Estimates for ideal, clean interfaces

film of cubic Fe3O4(100) on rock-salt LiF(100)
functional: ML-estimated r²SCAN+rVV10
remark: this method failed a lab check: work of separation
work of separation: 1.36 J m-2